Approximate values from a learned model for possibly hypothetical materials (not calculations).

Formula; Symmetry; Case; Theory; Remark; Result
BaMn2(PO4)2; R-3; -; ML-PBEsol+U; -; static dielectric constant 11.7
CuHgSePS2 (130); C2221; -; ML-r2SCAN meta-GGA; -; surface energy 0.26 J/m²
lithium oxide; Fm-3m; interstitial H atom (H_i); ML-r2SCAN with HSE06 band edges; further charges may be stable; transition level above valence band (+1/0) 4.17 eV
LiMo2O6; Fm-3m; -; ML-r2SCAN meta-GGA; -; estimated band gap 0.00 eV